Machine-learning estimates, not calculations

We ran ML-estimated r2SCAN on Mo migration by the interstitial mechanism in Ga2O3 in C2/m (β-phase, charge +1) and found that its migration barrier is 0.56 eV. When interstitial W diffusion in zincblende GaAs (q=+3) is calculated with estimated HSE06, the migration barrier is 1.66 eV. We ran ML-HSE06 on B-vacancy-assisted migration of B-site Ba in zincblende BAs (q=-4) and found that its migration barrier is 3.89 eV. We ran ML-estimated r2SCAN on Zr-vacancy-assisted migration of Zr-site In in rocksalt ZrN and found that its migration barrier is 3.86 eV. When interstitial Ca diffusion in zincblende GaSb (q=+2) is calculated with estimated r2SCAN, the migration barrier is 1.27 eV. We ran ML-estimated r2SCAN on C-vacancy-assisted migration of C-site Ag in diamond-cubic C (q=0) and found that its migration barrier is 8.54 eV. We ran ML-predicted r2SCAN on interstitial W diffusion in anatase TiO2 (q=+3) and found that its migration barrier is 1.75 eV. When interstitial Te diffusion in wurtzite ZnO (q=0) is calculated with ML-predicted r2SCAN, the migration barrier is 0.76 eV. We ran estimated HSE06 on interstitial S diffusion in monoclinic ZrO2 (q=0) and found that its migration barrier is 1.85 eV. When Mo-vacancy-assisted migration of Mo-site In in bcc Mo is calculated with ML-estimated r2SCAN, the migration barrier is 1.7 eV. We ran surrogate HSE06 on interstitial W diffusion in orthorhombic Si2N2O (q=0) and found that its migration barrier is 0.89 eV. When interstitial Ga diffusion in zincblende ZnS (q=+3) is calculated with ML-predicted HSE06, the migration barrier is 1.42 eV. When interstitial Ta diffusion in bixbyite Sc2O3 (q=+3) is calculated with surrogate r2SCAN, the migration barrier is 2.37 eV. When interstitial Sn diffusion in fluorite-type CaF2 (q=+2) is calculated with surrogate HSE06, the migration barrier is 1.63 eV. We ran surrogate r2SCAN on Ni-vacancy-assisted migration of Ni-site As in orthorhombic NiSi and found that its migration barrier is 2.33 eV. When C-vacancy-assisted migration of C-site Cr in 3C-SiC (q=-2) is calculated with surrogate r2SCAN, the migration barrier is 4.7 eV. When interstitial Cu diffusion in rutile SnO2 (q=+3) is calculated with ML-r2SCAN, the migration barrier is 0.49 eV. We ran ML-estimated r2SCAN on In migration by the interstitial mechanism in WSe2 in P63/mmc (bulk 2H, charge +1) and found that its migration barrier is 1.51 eV. We ran ML-predicted r2SCAN on Nb migration by the interstitial mechanism in Si in Fd-3m (diamond-cubic, charge +1) and found that its migration barrier is 1.91 eV. We ran estimated HSE06 on interstitial N diffusion in zincblende InP (q=+2) and found that its migration barrier is 1.64 eV. When O-vacancy-assisted migration of O-site Te in monoclinic HfO2 (q=0) is calculated with ML-estimated r2SCAN, the migration barrier is 3.31 eV. When interstitial Si diffusion in wurtzite AlN (q=+2) is calculated with estimated HSE06, the migration barrier is 1.37 eV. We ran ML-r2SCAN on Be-vacancy-assisted migration of Be-site Hf in wurtzite BeO (q=-2) and found that its migration barrier is 2.47 eV. We ran surrogate r2SCAN on interstitial Bi diffusion in zincblende ZnSe (q=+1) and found that its migration barrier is 0.87 eV. We ran surrogate r2SCAN on Br migration by the interstitial mechanism in AlAs in F-43m (zinc-blende, charge +3) and found that its migration barrier is 1.68 eV. When O-vacancy-assisted migration of O-site I in θ-Al2O3 (q=+1) is calculated with ML-estimated r2SCAN, the migration barrier is 4.06 eV. When interstitial Br diffusion in zircon-type ZrSiO4 (q=+1) is calculated with ML-predicted r2SCAN, the migration barrier is 0.28 eV. We ran surrogate r2SCAN on interstitial Se diffusion in ordered zincblende In0.5Ga0.5As (q=+2) and found that its migration barrier is 0.89 eV. When Ti migration by the interstitial mechanism in CdTe in F-43m (zinc-blende, charge +4) is calculated with ML-HSE06, the migration barrier is 1.39 eV. When Ge-vacancy-assisted migration of Ge-site vanadium in diamond-cubic Ge (q=-1) is calculated with estimated r2SCAN, the migration barrier is 1.4 eV. When Zr migration by the interstitial mechanism in SiO2 in P3221 (α-quartz, charge +1) is calculated with estimated HSE06, the migration barrier is 0.61 eV. We ran ML-estimated r2SCAN on H migration by the interstitial mechanism in GeO2 in P3121 (α-quartz, charge -1) and found that its migration barrier is 0.7 eV.